Estimated by a model fitted to DFT

According to estimated HSE06, a complex of substitutional boron on the silicon sublattice and substitutional tin on the hafnium sublattice in hafnon, HfSiO4 has an energy gain upon B_Si(-1) + Sn_Hf(0) → B_Si–Sn_Hf(-1) of 0.16 eV.

At the estimated HSE06 level, a nearest-neighbor pair of rhenium substituting for titanium and aluminum at a titanium site in tetragonal SrTiO3 (I4/mcm) (remark: shallow levels aren't counted) shows a ε(+2/+1) above the valence band maximum of 2.14 eV.

According to ML-predicted HSE06, a nearest-neighbor pair of a beryllium interstitial and oxygen at a silicon site in diamond cubic Si (remark: shallow levels aren't counted) has a charge transition level (+1/0) below the conduction band minimum of 0.51 eV.

At the ML-predicted HSE06 level, interstitial Li next to interstitial Ni in monoclinic HfO2 (remark: shallow levels aren't counted) shows a thermodynamic charge transition level (0/-1) from the valence band of 5.23 eV.

At the ML-HSE06 level, N replacing a P atom next to substitutional Sn on the Ga sublattice in zinc-blende GaP shows a binding energy (positive if they attract) (N_P(0) + Sn_Ga(+1) + e⁻ → N_P–Sn_Ga(0)) of 0.31 eV.

At the estimated r2SCAN level, migration of interstitial Nb in SiC (P63mc) (4H, charge +3) shows a long-range migration barrier of 2.56 eV.

According to surrogate HSE06, the Cl_O substitutional defect and Na substituting for Ga side by side in monoclinic Ga2O3 has a binding energy (positive if they attract) (Cl_O(+1) + Na_Ga(0) → Cl_O–Na_Ga(+1)) of 0.82 eV.

At the ML-HSE06 level, the W_Be substitutional defect immediately neighbouring the V_O defect in wurtzite BeO shows a binding energy (positive if they attract) (W_Be(+1) + v_O(0) → W_Be–v_O(+1)) of 2.73 eV.